| Formula | Symmetry | Functional | Average sound speed v_avg [km s⁻¹] |
|---|---|---|---|
| Cu2ZrTeS2 | C2/m | ML-DFT-r2SCAN | 2.2 |
| CuFeAs4O12 | C2 | ML-r2SCAN+U | 3.2 |
| CuCoSn | P-6 | ML-DFT-r2SCAN | 2.7 |
| Zr4CrNi3 | P4/mmm | ML-DFT-r2SCAN | 2.5 |
| BiSr2BNb2O10 | P21/m | ML-r2SCAN+U | 3.5 |
| ScRh3P2 | C2/m | ML-DFT-r2SCAN | 3.6 |
| NaTiF6 | P-1 | ML-DFT-r2SCAN | 2.2 |
| K2U3O8(SeO3)2 | P-1 | ML-DFT-r2SCAN | 2.0 |
| La2Ir4CuAs3 | P-4m2 | ML-DFT-r2SCAN | 2.6 |
| ScPd2Pt5 | I4/mmm | ML-DFT-r2SCAN | 2.4 |
| La2RhZnIn | P2_1/m | ML-DFT-r2SCAN | 1.9 |
| Sc3Ni2S2 | P4_2/n | ML-r2SCAN+rVV10 | 3.9 |
| BaMg5Sn2 | Immm | ML-DFT-r2SCAN | 3.1 |
| Ca3CrO6 | P21/c | ML-DFT-r2SCAN | 4.5 |
| Ho2Ir3Ga9 | Cmcm | ML-DFT-r2SCAN | 3.0 |
| Fe7CuC2 | Fm-3m | ML-DFT-r2SCAN | 3.4 |
| AsCuAl | P-62m | ML-DFT-r2SCAN | 2.8 |
| CaPtNi | Pnma | ML-DFT-r2SCAN | 2.5 |
| Ta2Cr2N3 | C2/m | ML-DFT-r2SCAN | 4.0 |
| ScMoC2 | P4/mmm | ML-DFT-r2SCAN | 5.9 |
| Ta2MnSb3AsPt2 | Pm | ML-DFT-r2SCAN | 2.3 |
| La18Co26Sn3Au13 | I-4m2 | ML-DFT-r2SCAN | 1.9 |
| Zn4MnRh5 | P4/mmm | ML-DFT-r2SCAN | 3.2 |
| Y4SbTeSe2 | P2/m | ML-r2SCAN+rVV10 | 2.9 |
| Tl6PtPbI3Br9 | P6_3/mmc | ML-r2SCAN+rVV10 | 1.3 |
| YCuTe2 | P2/m | ML-DFT-r2SCAN | 2.2 |
| Lu16Mn21Co7Ge6Rh18 | P3m1 | ML-DFT-r2SCAN | 2.7 |
| GdCr2InB2F12 | P-1 | ML-r2SCAN+U | 1.9 |
| BeSiAs2 | I-42d | ML-r2SCAN+rVV10 | 4.3 |
| SrRh4Ge3 | P4/mmm | ML-DFT-r2SCAN | 2.9 |
| Zr2BSe2 | R-3m | ML-r2SCAN+rVV10 | 2.7 |
| Zn3Mn2Rh | P4/mmm | ML-DFT-r2SCAN | 2.9 |